The ML-estimated highest phonon frequency ω_max of F4NaOV is on the order of 30.4 THz.
The ML-estimated highest optical mode frequency of La2MnCuO6 is roughly 631 wavenumbers.
The reference value for the ML-estimated highest phonon frequency of C40H41.58Cl0.42 is 3375 cm⁻¹.
Pb0.4Sn0.4In0.2Te0.75Sb0.25 is characterized by an ML-estimated highest phonon frequency of 12.1 meV.